Machine-learning estimates (not calculations)

According to ML-r2SCAN meta-GGA, trigonal Fe4 Ir1 Pd1 (space group P3m1) has a modulus of rigidity (G) of 73 GPa.